Learned estimates of DFT results for real and hypothetical materials (not calculations).

Crystal, Space group, Case, Functional, Remark, Result
Ti12PtAl3, "P4/mmm, #123", -, ML-r²SCAN, -, formation energy -0.34 eV/atom
Y4MgRu2Ag, "R-3m, #166", -, ML-r²SCAN, -, bulk modulus 85 GPa
interface between ScNi2 and diamond (100), -, -, ML-r²SCAN with HSE06 band edges, this method failed a lab check, electron barrier 4.03 eV
GaPtO4, "Cmmm, #65", (010) facet, ML-RPBE, -, adsorption energy of N by RPBE 2.63 eV
interface between IrSi and Ge (111), -, -, ML-r²SCAN with HSE06 band edges, this method failed a lab check, electron barrier 0.67 eV
glassy 43.9Sc2O3-18.7Al2O3-24.4SiO2-13SrO (mol%), -, -, an ML model of a learned potential, -, density 3.50 g/cm³
Li8TaNb7O24, "R3, #146", -, ML-r²SCAN, -, shear modulus 67 GPa
Ca2BiInS5, "Cmc2_1, #36", -, ML-r²SCAN, -, electronic permittivity 6.93
Sr4Ca4Al3Zn2Ga3, "P2_1/m, #11", (10-1) facet, ML-RPBE, -, adsorption energy of CO by RPBE -1.07 eV
LaAlO3 (11−20)/CuAu (101) interface, -, -, ML-r²SCAN+rVV10 with HSE06 band edges, -, electron barrier 1.83 eV
"junction between In0.375Al0.625As0.3125Sb0.6875 and CdSe, (001) orientation, at the in-plane lattice constant of InP", -, -, ML-HSE06 + spin-orbit coupling, this method failed a lab check, electron barrier from the first layer into the second -1.07 eV
Sr3B2S6, "C2/c, #15", Be at the B position, ML-HSE, further charges may be stable, transition level above valence band (+1/0) 0.59 eV
ML ZrSe2 in contact with Ir (111), -, -, ML-r²SCAN+rVV10, -, unrelaxed work of separation 1.40 J/m²
Ta6Ni6Ir5Rh3, "Amm2, #38", -, ML-r²SCAN, -, formation energy -0.57 eV/atom
Y2ZnCuO4, "R3, #146", O interstitial, ML-HSE, further charges may be stable, transition level above valence band (+1/0) 0.35 eV
CdCaIn4O8, "F-43m, #216", -, ML-r²SCAN, -, formation energy -1.96 eV/atom
MnAgRu2, "C2/m, #12", -, ML-r²SCAN, -, plasma frequency 3.55 eV
Zr8Cu7Ni2Rh, "P1, #1", -, ML-r²SCAN, -, formation energy -0.27 eV/atom
BiSc(AlO3)2, "R-3, #148", Fe at the Sc position, ML-HSE, further charges may be stable, transition level above valence band (+1/0) 0.24 eV
LuTa6Ti7CuIr4, "P6_3/mmc, #194", -, ML-r²SCAN, -, bulk modulus 186 GPa
CuNiH3BrO3, "P2_1/m, #11", calculated at 300 K, ML-r²SCAN+rVV10, -, isotopically pure lattice thermal conductivity 5.0 W/(m K)
Ce3Sb2S, "Immm, #71", -, ML-r²SCAN+rVV10, -, estimated band gap 0.00 eV
body-centered cubic Mg, -, dilute Fe dopant, ML-r²SCAN, -, heat of solution from its element 0.98 eV
Si3Po4GeO16, "P-1, #2", -, ML-HSEsol, -, formation energy -1.83 eV/atom
film of Ag3AsS3 (11-20) on AlSb (110), -, -, ML-r²SCAN+rVV10, this method failed a lab check, work of separation 0.80 J/m²
Rh2In, "I4/mcm, #140", (321) facet, ML-r²SCAN, -, work function 4.56 eV
glassy Sb58Si18Te24, -, -, ML-r²SCAN+rVV10, a learned potential made the glass, density 5.51 g/cm³
"film of Ta2O5 (111) on Si (111), coincidence cell 2", -, -, ML-r²SCAN+rVV10, this method failed a lab check, work of separation 1.61 J/m²
amorphous Al65Si35 oxynitride with 17% N, -, -, an ML model of a learned potential, -, density 2.78 g/cm³
BaCaTe4, P4/nbm, Se on Te's site, ML-r²SCAN+rVV10 with HSE06 band edges, further charges may be stable, transition level above valence band (0/-1) 0.77 eV
MgO (100)/Sm2O2S (01-11) junction, -, -, ML-r²SCAN+rVV10 with HSE06 band edges, 4f levels left out, valence offset (film less substrate) -0.88 eV
SrGeO2, "Pnma, #62", -, ML-r²SCAN and HSE06, -, static dielectric constant 10.2